formula & symmetry & system & functional & remark & result \\
\hline
BaGaSnH & P3m1 & Mg on Ga's site & ML-r²SCAN with HSE06 band edges & further charges may be stable & (1-/0) level relative to the valence band maximum 0.01 eV \\
amorphous Hf54Ge30Zn16 oxide & - & - & ML-r²SCAN with HSE06's shift & a learned potential made the glass; this method failed a lab check & estimated optical band gap E$_g$ from the Tauc plot 4.97 eV \\